# Learned estimates of DFT results for possibly hypothetical materials

IrNb [Cmmm] was studied in ML-r2SCAN meta-GGA, where its abs. cross section per particle volume (small sphere in water, 400–700 nm) equals 8.15 μm²/μm³. Within ML-r2SCAN meta-GGA, MgAu$_4$Ca [Cmcm] is found to have an abs. cross section per particle volume (small sphere in water, 400–700 nm) of 27.0 μm²/μm³.